Surrogate-model predictions for materials that may not exist (not simulated directly)

amorphous Si89Hf11 oxynitride with 30% N / ML-r2SCAN+rVV10 (remark: a learned potential made the glass) / mean bond length 1.729 Å
amorphous Ti$_{0.42}$Hf$_{0.37}$B$_{0.21}$O$_{1.895}$ / ML-r2SCAN+rVV10 (remark: a learned potential made the glass) / mean bond length 1.947 Å
amorphous Si$_{0.6}$Mg$_{0.33}$B$_{0.07}$O$_{1.635}$ / ML-r2SCAN+rVV10 (remark: a learned potential made the glass) / mean bond length 1.757 Å
amorphous Bi$_{41}$Mg$_{5}$Se$_{54}$ / ML-r2SCAN+rVV10 (remark: a learned potential made the glass) / mean bond length 2.686 Å
amorphous B$_{9}$Co$_{63}$Cu$_{8}$Si$_{20}$ / ML-r2SCAN meta-GGA (remark: a learned potential made the glass) / mean bond length 2.453 Å
amorphous Ga$_{16}$Ge$_{24}$S$_{11}$Te$_{49}$ / ML-r2SCAN+rVV10 (remark: a learned potential made the glass) / mean bond length 2.604 Å
amorphous La$_{0.73}$Ti$_{0.27}$O$_{1.635}$ / ML-r2SCAN+rVV10 (remark: a learned potential made the glass) / mean bond length 2.363 Å
amorphous La$_{7}$S$_{49}$Si$_{10}$Te$_{34}$ / ML-r2SCAN+rVV10 (remark: a learned potential made the glass) / mean bond length 2.473 Å
amorphous Ta31Si24Al16Mo29 / ML-r2SCAN meta-GGA (remark: a learned potential made the glass) / mean bond length 2.833 Å
amorphous Ge$_{27}$Sb$_{40}$Se$_{33}$ / ML-r2SCAN+rVV10 (remark: a learned potential made the glass) / mean bond length 2.645 Å
amorphous Ta$_{0.58}$Hf$_{0.42}$O$_{2.29}$ / ML-r2SCAN+rVV10 (remark: a learned potential made the glass) / mean bond length 2.031 Å
amorphous Si$_{0.8}$Li$_{0.1}$P$_{0.1}$O$_{1.9}$ / ML-r2SCAN+rVV10 (remark: a learned potential made the glass) / mean bond length 1.640 Å
amorphous H$_{0.62}$Si$_{0.38}$ (ρ = 1.760 g/cm³) / ML-r2SCAN+rVV10 (remark: a learned potential made the glass) / mean bond length 2.195 Å
amorphous B$_{30}$Fe$_{65}$In$_{5}$ / ML-r2SCAN meta-GGA (remark: a learned potential made the glass) / mean bond length 2.433 Å
amorphous Ge$_{53}$Se$_{24}$Te$_{23}$ / ML-r2SCAN+rVV10 (remark: a learned potential made the glass) / mean bond length 2.587 Å
amorphous As$_{7}$Ge$_{39}$Se$_{54}$ / ML-r2SCAN+rVV10 (remark: a learned potential made the glass) / mean bond length 2.433 Å
amorphous Al$_{0.47}$Ga$_{0.32}$Si$_{0.21}$O$_{1.605}$ / ML-r2SCAN+rVV10 (remark: a learned potential made the glass) / mean bond length 1.798 Å
amorphous Al$_{0.69}$Ti$_{0.24}$Zr$_{0.07}$O$_{1.655}$ / ML-r2SCAN+rVV10 (remark: a learned potential made the glass) / mean bond length 1.875 Å
amorphous Co$_{18}$Mo$_{53}$Ni$_{18}$Ti$_{11}$ / ML-r2SCAN meta-GGA (remark: a learned potential made the glass) / mean bond length 2.740 Å
amorphous Au57Pb43 oxide / ML-r2SCAN+rVV10 (remark: a learned potential made the glass) / mean bond length 2.302 Å
amorphous Si55Pb26Ga19 oxynitride with 37% N / ML-r2SCAN+rVV10 (remark: a learned potential made the glass) / mean bond length 1.993 Å
amorphous Bi$_{22}$In$_{13}$Te$_{65}$ / ML-r2SCAN+rVV10 (remark: a learned potential made the glass) / mean bond length 2.882 Å
amorphous Ge$_{0.51}$Nb$_{0.32}$Bi$_{0.08}$Ti$_{0.09}$O$_{2.12}$ / ML-r2SCAN+rVV10 (remark: a learned potential made the glass) / mean bond length 1.878 Å
amorphous W$_{37}$Y$_{63}$ / ML-r2SCAN meta-GGA (remark: a learned potential made the glass) / mean bond length 3.298 Å
amorphous Hf$_{0.8}$Zr$_{0.13}$Sc$_{0.07}$O$_{x}$N$_{y}$ (N/(N+O) = 0.5) / ML-r2SCAN+rVV10 (remark: a learned potential made the glass) / mean bond length 2.140 Å
amorphous As$_{48}$Ge$_{29}$Se$_{7}$Te$_{16}$ / ML-r2SCAN+rVV10 (remark: a learned potential made the glass) / mean bond length 2.520 Å
amorphous Y42S34P19Se5 / ML-r2SCAN+rVV10 (remark: a learned potential made the glass) / mean bond length 2.659 Å
amorphous B$_{12}$Fe$_{55}$Si$_{17}$W$_{16}$ / ML-r2SCAN meta-GGA (remark: a learned potential made the glass) / mean bond length 2.548 Å
amorphous Ag29Si14Ge57 / ML-r2SCAN+rVV10 (remark: a learned potential made the glass) / mean bond length 2.642 Å
amorphous Nb$_{0.94}$La$_{0.06}$O$_{x}$N$_{y}$ (N/(N+O) = 0.48) / ML-r2SCAN+rVV10 (remark: a learned potential made the glass) / mean bond length 2.085 Å
amorphous Si$_{0.51}$N$_{0.33}$H$_{0.16}$ (ρ = 2.310 g/cm³) / ML-r2SCAN+rVV10 (remark: a learned potential made the glass) / mean bond length 1.949 Å
amorphous In$_{0.82}$B$_{0.1}$Si$_{0.08}$O$_{1.54}$ / ML-r2SCAN+rVV10 (remark: a learned potential made the glass) / mean bond length 2.084 Å